Within ML-r2SCAN+rVV10, Pm-3m LaAlO3(110) on Fddd Sc2Se3(001) (remark: this method failed a lab check) is found to have a work of separation per unit area of 1.4 J m⁻².

Within ML-HSE06, a Br-for-S substitution in tetragonal LiHg2GaS4 (space group I-42m, #121) (remark: further charges may be stable) is found to have a (+1/0) thermodynamic transition level above the valence band edge of 1.9 eV.

orthorhombic Ac3PS6 (space group Cmc2_1, #36) was studied in ML-r2SCAN+rVV10, where its electron effective mass equals 1.9 m_e.

Within ML-r2SCAN+rVV10, amorphous Nb0.62Y0.38 (density 1.996 g/cm³) (remark: a learned potential made the glass) is found to have a ΔE_form of 0.3 eV per atom.

Within ML-r2SCAN, amorphous La0.7Sn0.24Si0.06O1.65 (remark: a learned potential made the glass) is found to have a static relative permittivity of 22.

Tl in Pd at 850 K was studied in ML-r2SCAN, where its free energy of grain boundary segregation equals -0.3 eV.

Within ML-r2SCAN, amorphous Al0.45Zn0.33In0.22O1.335 (remark: a learned potential made the glass) is found to have a static relative permittivity of 11.

amorphous Zr0.31La0.29Te0.22Hf0.18O1.855 was studied in ML-r2SCAN with HSE06's shift (remark: a learned potential made the glass; this method failed a lab check), where its estimated optical gap E_opt from Tauc extrapolation equals 4.2 eV.

Within ML-r2SCAN+rVV10 with HSE06 band edges, a Se-for-Br substitution in rhombohedral IrTe6Br3 (space group R-3c, #167) (remark: further charges may be stable) is found to have a (0/−1) thermodynamic transition level above the valence band edge of 0.5 eV.

the LaAlO3/BaxSr1−xTiO3 (x = 0.5) heterojunction on a (001) Ba0.5Ca0.5HfO3 substrate was studied in an ML model of a dielectric-dependent hybrid with spin–orbit coupling (remark: this method failed a lab check), where its electron barrier from LaAlO3 into Ba0.5Sr0.5TiO3 equals -1.7 eV.

Within ML-r2SCAN, the (10-10) surface of Mg3CuAu2Al3 (space group P63mc) is found to have a specific surface energy of 1.1 J m⁻².

Within ML-r2SCAN, Ta2WMo2O14 (space group C2/m) is found to have a high-frequency dielectric constant ε∞ (r2SCAN) of 4.7.